Estimates from a network trained on simulations for possibly hypothetical materials:

Q: What does ML-r2SCAN give for the a-ZrO$_{2}$–Ca$_{3}$Si interface (remark: a learned potential made the glass)?
A: The unrelaxed work of adhesion is 3.35 J/m2.

Q: What does ML-r2SCAN give for Cd on amorphous SiO2 (remark: a learned potential made the glass)?
A: The unrelaxed work of adhesion is 0.07 J/m2.

Task: estimate the ML-r2SCAN result for AuLa on amorphous HfO2 with 2 O/nm² between them (remark: a learned potential made the glass).
Answer: unrelaxed work of adhesion 3.18 J/m2

Q: What does ML-r2SCAN give for the a-HfSiO$_{4}$–Mg$_{3}$Hf interface, with 7 interfacial O atoms per nm² (remark: a learned potential made the glass)?
A: The unrelaxed work of adhesion is 2.19 J/m2.

Q: What does ML-r2SCAN give for the a-HfO$_{2}$–largely disordered HfPt interface, with 7 interfacial O atoms per nm² (remark: a learned potential made the glass)?
A: The unrelaxed work of adhesion is 4.17 J/m2.

Task: estimate the ML-r2SCAN result for the a-Al$_{2}$O$_{3}$–crystalline Hf$_{3}$NbN$_{4}$ interface (remark: a learned potential made the glass).
Answer: unrelaxed work of adhesion 0.99 J/m2

Q: What does ML-r2SCAN give for the a-Al$_{2}$O$_{3}$–crystalline Nb$_{3}$YN$_{4}$ interface, with 2 interfacial O atoms per nm² (remark: a learned potential made the glass)?
A: The unrelaxed work of adhesion is 3.16 J/m2.

Q: What does ML-r2SCAN give for Mg3Tc on amorphous HfSiO4 (remark: a learned potential made the glass)?
A: The unrelaxed work of adhesion is 1.39 J/m2.

Task: estimate the ML-r2SCAN result for Mn on amorphous ZrO2 (remark: a learned potential made the glass).
Answer: unrelaxed work of adhesion 3.01 J/m2

Q: What does ML-r2SCAN give for the a-ZrO$_{2}$–ZrSi$_{3}$ interface, with 2 interfacial O atoms per nm² (remark: a learned potential made the glass)?
A: The unrelaxed work of adhesion is 2.98 J/m2.

Q: What does ML-r2SCAN give for the a-ZrO$_{2}$–Al$_{3}$V interface (remark: a learned potential made the glass)?
A: The unrelaxed work of adhesion is 1.94 J/m2.

Task: estimate the ML-r2SCAN result for the a-ZrO$_{2}$–crystalline NiW interface (remark: a learned potential made the glass).
Answer: unrelaxed work of adhesion 3.09 J/m2

Task: estimate the ML-r2SCAN result for the a-HfSiO$_{4}$–crystalline Nb$_{3}$W interface (remark: a learned potential made the glass).
Answer: unrelaxed work of adhesion 2.25 J/m2

Q: What does ML-r2SCAN give for the a-SiO$_{2}$–BaV interface (remark: a learned potential made the glass)?
A: The unrelaxed work of adhesion is 2.56 J/m2.

Q: What does ML-r2SCAN give for the a-HfO$_{2}$–crystalline MoAlC$_{2}$ interface, with 4.5 interfacial O atoms per nm² (remark: a learned potential made the glass)?
A: The unrelaxed work of adhesion is 3.35 J/m2.

Task: estimate the ML-r2SCAN result for the a-HfO$_{2}$–Rh$_{3}$Au interface (remark: a learned potential made the glass).
Answer: unrelaxed work of adhesion 1.22 J/m2

Q: What does ML-r2SCAN give for the a-ZrO$_{2}$–largely disordered La$_{3}$Cr interface (remark: a learned potential made the glass)?
A: The unrelaxed work of adhesion is 4.21 J/m2.

Q: What does ML-r2SCAN give for the a-Al$_{2}$O$_{3}$–Al$_{3}$Ba interface (remark: a learned potential made the glass)?
A: The unrelaxed work of adhesion is 1.37 J/m2.

Task: estimate the ML-r2SCAN result for the a-ZrO$_{2}$–Ta$_{3}$Ru interface (remark: a learned potential made the glass).
Answer: unrelaxed work of adhesion 3.58 J/m2

Q: What does ML-r2SCAN give for the a-Al$_{2}$O$_{3}$–GaLa interface, with 4.5 interfacial O atoms per nm² (remark: a learned potential made the glass)?
A: The unrelaxed work of adhesion is 2.72 J/m2.

Task: estimate the ML-r2SCAN result for BeMn on amorphous Al2O3 (remark: a learned potential made the glass).
Answer: unrelaxed work of adhesion 2.35 J/m2

Task: estimate the ML-r2SCAN result for the a-HfO$_{2}$–largely disordered AuMo interface (remark: a learned potential made the glass).
Answer: unrelaxed work of adhesion 1.92 J/m2

Task: estimate the ML-r2SCAN result for the a-HfO$_{2}$–PtTi interface (remark: a learned potential made the glass).
Answer: unrelaxed work of adhesion 3.34 J/m2

Task: estimate the ML-r2SCAN result for TaHf on amorphous ZrO2 (remark: a learned potential made the glass).
Answer: unrelaxed work of adhesion 4.20 J/m2